Estimates from a network trained on simulations (not simulated directly)

ML-r²SCAN+rVV10 run on Pb(001) on a TiO2(001) (anatase structure) substrate (remark: this method failed a lab check) finished: work of separation = 0.49 J/m²
ML-r²SCAN+rVV10 run on Pd(111) on a SiC(11−20) (4H structure) substrate (remark: this method failed a lab check) finished: work of separation = 3.46 J/m²
ML-r²SCAN+rVV10 run on Ag(001) on a Li3PO4(010) (lithiophosphate structure) substrate (remark: this method failed a lab check) finished: work of separation = 0.50 J/m²
ML-r²SCAN+rVV10 run on Zn(0001) on a TiO2-ended SrTiO3(001) (cubic perovskite structure) substrate (remark: this method failed a lab check) finished: work of separation = 0.69 J/m²
ML-r²SCAN+rVV10 run on Pd(001) on a V-ended VB2(0001) (aluminium diboride structure) substrate (remark: this method failed a lab check) finished: work of separation = 5.50 J/m²
ML-r²SCAN+rVV10 run on Ag(001) on a LaPO4(010) (monazite structure) substrate (remark: this method failed a lab check) finished: work of separation = 0.51 J/m²
ML-r²SCAN+rVV10 run on Ga(010) on a K-ended KMgF3(001) (cubic perovskite structure) substrate (remark: this method failed a lab check) finished: work of separation = 0.19 J/m²
ML-r²SCAN+rVV10 run on Be(0001) on a TiSi2(111) (C49 structure) substrate (remark: this method failed a lab check) finished: work of separation = 2.18 J/m²
ML-r²SCAN+rVV10 run on Cu(111) on a HfSi2(111) (C49 structure) substrate (remark: this method failed a lab check) finished: work of separation = 2.77 J/m²
ML-r²SCAN+rVV10 run on Y(0001) on SiC(110) (zinc blende structure) (remark: this method failed a lab check) finished: work of separation = 3.48 J/m²
ML-r²SCAN+rVV10 run on Ir(001) on a VSi-ended V3Si(001) (A15 structure) substrate (remark: this method failed a lab check) finished: work of separation = 5.93 J/m²
ML-r²SCAN+rVV10 run on NiAl(110) on Si2N2O(010) (sinoite structure) (remark: this method failed a lab check) finished: work of separation = 1.91 J/m²
ML-r²SCAN+rVV10 run on Zn(0001) on an Y-ended YB2(0001) (aluminium diboride structure) substrate (remark: this method failed a lab check) finished: work of separation = 2.53 J/m²
ML-r²SCAN+rVV10 run on K(110) on Al2O3(11−20) (corundum structure) (remark: this method failed a lab check) finished: work of separation = 0.59 J/m²
ML-r²SCAN+rVV10 run on Rh(111) on a LiGaO2(010) (β-NaFeO2 structure) substrate (remark: this method failed a lab check) finished: work of separation = 1.61 J/m²
ML-r²SCAN+rVV10 run on TiN(001) on a ReO3(110) (rhenium trioxide structure) substrate (remark: this method failed a lab check) finished: work of separation = 1.77 J/m²
ML-r²SCAN+rVV10 run on Al(001) on a Sn-ended Zr2SnC(0001) (211 MAX structure) substrate (remark: this method failed a lab check) finished: work of separation = 1.93 J/m²
ML-r²SCAN+rVV10 run on Cr(110) on a Bi2O3(−101) (bismite structure) substrate (remark: this method failed a lab check) finished: work of separation = 2.20 J/m²
ML-r²SCAN+rVV10 run on Ir(111) on a Sn-ended Ti2SnC(0001) (211 MAX structure) substrate (remark: this method failed a lab check) finished: work of separation = 3.39 J/m²
ML-r²SCAN+rVV10 run on Sn(100) on a Zr-ended CaZrO3(010) (orthorhombic perovskite structure) substrate (remark: this method failed a lab check) finished: work of separation = 0.69 J/m²
ML-r²SCAN+rVV10 run on Pb(001) on a Si3N4(0001) (β-silicon nitride structure) substrate (remark: this method failed a lab check) finished: work of separation = 0.63 J/m²
ML-r²SCAN+rVV10 run on NiAl(110) on a B-ended TiB2(0001) (aluminium diboride structure) substrate (remark: this method failed a lab check) finished: work of separation = 4.04 J/m²
ML-r²SCAN+rVV10 run on Pd(111) on MoSi-ended Mo5Si3(110) (W5Si3 structure) (remark: this method failed a lab check) finished: work of separation = 4.63 J/m²
ML-r²SCAN+rVV10 run on Au(111) on a KBr(110) (rock salt structure) substrate (remark: this method failed a lab check) finished: work of separation = 0.44 J/m²
ML-r²SCAN+rVV10 run on Ca(111) on ThO2(111) (fluorite structure) (remark: this method failed a lab check) finished: work of separation = 0.77 J/m²
ML-r²SCAN+rVV10 run on Ni(111) on a C(110) (diamond structure) substrate (remark: this method failed a lab check) finished: work of separation = 4.92 J/m²
ML-r²SCAN+rVV10 run on Nb(110) on a NbC(001) (rock salt structure) substrate (remark: this method failed a lab check) finished: work of separation = 3.73 J/m²
ML-r²SCAN+rVV10 run on Ca(001) on a Nb-ended NbB2(0001) (aluminium diboride structure) substrate (remark: this method failed a lab check) finished: work of separation = 2.10 J/m²
ML-r²SCAN+rVV10 run on CoAl(110) on a ZnTiO3(0001) (ilmenite structure) substrate (remark: this method failed a lab check) finished: work of separation = 1.19 J/m²
ML-r²SCAN+rVV10 run on Ag(001) on ZnWO4(010) (wolframite structure) (remark: this method failed a lab check) finished: work of separation = 0.68 J/m²
ML-r²SCAN+rVV10 run on Au(111) on a GeO2(101) (rutile structure) substrate (remark: this method failed a lab check) finished: work of separation = 0.77 J/m²
ML-r²SCAN+rVV10 run on Hf(0001) on a HfSi(210) (FeB structure) substrate (remark: this method failed a lab check) finished: work of separation = 3.53 J/m²